Values estimated by a neural network for possibly hypothetical materials:

Calculations on amorphous SiO2–GeO2–La2O3 (74.9 mol% SiO2, 22.6 mol% GeO2, 2.6 mol% La2O3) with ML-r2SCAN+rVV10 (remark: a learned potential made the glass) yield a Young's modulus of 61 GPa.